Estimated by a model fitted to DFT

Zr3Al3C5(0001) on an Y3Ge5(001) substrate
functional: ML-estimated r2SCAN+rVV10
work of separation W_sep: 2.2 J/m²

Pmmn Cu3Al(001) on Pnma LaBO3(100)
functional: ML-estimated r2SCAN+rVV10
remark: this method failed a lab check: work of separation
work of separation W_sep: 1.2 J/m²

I4/mcm Ni2B(110) on Pnma LaAsTe(100)
functional: ML-estimated r2SCAN+rVV10
remark: this method failed a lab check: work of separation
work of separation W_sep: 2.4 J/m²

Pm-3m RuAl(100) on I41md TaAs(001)
functional: ML-estimated r2SCAN+rVV10
work of separation W_sep: 5.8 J/m²

Ru2Si(010) on an YB4(100) substrate
functional: ML-estimated r2SCAN+rVV10
work of separation W_sep: 3 J/m²

Ta2Ni(110) on a Co2Si(001) substrate
functional: ML-estimated r2SCAN+rVV10
work of separation W_sep: 5.3 J/m²

Ir(100) on a Cu3Sn(100) substrate
functional: ML-estimated r2SCAN+rVV10
work of separation W_sep: 4.2 J/m²

Ta(111) on an Ir3Si(101) substrate
functional: ML-estimated r2SCAN+rVV10
work of separation W_sep: 5.5 J/m²

ZrTe(10-11) on a TiO2(101) (I41/amd) substrate
functional: ML-estimated r2SCAN+rVV10
remark: this method failed a lab check: work of separation
work of separation W_sep: 2.4 J/m²

Fm-3m Cu(110) on C2/c SrSiO3(10-1)
functional: ML-estimated r2SCAN+rVV10
remark: this method failed a lab check: work of separation
work of separation W_sep: 0.7 J/m²

Hf3Al3C5(0001) on a RbGeI3(110) substrate
functional: ML-estimated r2SCAN+rVV10
remark: this method failed a lab check: work of separation
work of separation W_sep: 1.3 J/m²

Mg(0001) on an AlN(0001)B substrate
functional: ML-estimated r2SCAN+rVV10
remark: this method failed a lab check: work of separation
work of separation W_sep: 2.2 J/m²

Rb2TeCl6(110) on a polar orthorhombic ZrO2(110) substrate
functional: ML-estimated r2SCAN+rVV10
work of separation W_sep: 0.4 J/m²

Cu6Sn5(110) on a FeP2(101) substrate
functional: ML-estimated r2SCAN+rVV10
remark: this method failed a lab check: work of separation
work of separation W_sep: 2 J/m²

W(110)/N-terminated Ti3AlN(111) (antiperovskite type)
functional: ML-estimated r2SCAN+rVV10
remark: this method has passed no lab check, and failed one on pairs that react
work of separation W_sep: 4.8 J/m²

Pd2B(110) on a WC(10-10) substrate
functional: ML-estimated r2SCAN+rVV10
work of separation W_sep: 2.4 J/m²